Neural-network predictions for possibly hypothetical materials

Q: What does ML-r²SCAN with HSE06 band edges give for Sc3In on 3C-SiC(110) (remark: this method failed a lab check)?
A: The Schottky barrier height for electrons is 0.5 eV.

Q: What does ML-r²SCAN with hybrid band edges give for the Zr0.9Be0.1O1.9–Si interface (remark: a learned potential made the glass; this method failed a lab check)?
A: The conduction band offset (Zr0.9Be0.1O1.9 relative to Si) is 1.2 eV.

Q: What does an ML model of a dielectric-dependent hybrid + spin-orbit coupling give for the interface of PbHfO3 with PbTiO3 on a (001) CaZr0.5Ge0.5O3 substrate (remark: this method failed a lab check)?
A: The conduction-band offset (PbTiO3 minus PbHfO3) is -0.4 eV.

Q: What does ML-r2SCAN give for tetragonal Ca3La2Gd (No. 123)?
A: The formation energy from the elements is 0.1 eV per atom.

Q: What does ML-LDA give for hexagonal W4Mo9B (No. 194)?
A: The modulus of rigidity is 123 GPa.

Task: estimate the ML-r2SCAN result for melt-quenched amorphous Mg0.44S0.56 (remark: a learned potential made the glass).
Answer: static dielectric constant 10

Q: What does ML-r²SCAN+rVV10 give for NiAl (110) on top of GaPO4 (01−12) (berlinite type) (remark: this method failed a lab check)?
A: The work of separation W_sep is 0.9 J m⁻².

Task: estimate the ML-HSE06 result for YScO3 (Pnma).
Answer: static dielectric constant 26

Task: estimate the ML-r²SCAN+rVV10 result for bilayer ZrTeSe4 (remark: this method failed a lab check).
Answer: ideal work of separation 0.27 J m⁻²

Q: What does ML-r2SCAN give for Ca6Pd2Ga (Immm)?
A: The compression modulus is 34 GPa.

Q: What does ML-HSE06 give for N on Se's site in Ta2Pd3Se8 (Pbam) (remark: further charges may be stable)?
A: The acceptor level (-/0) above E_v is 0.5 eV.

Q: What does ML-r2SCAN give for Ag5TeO6 (P4mm)?
A: The formation energy from the elements is -0.4 eV per atom.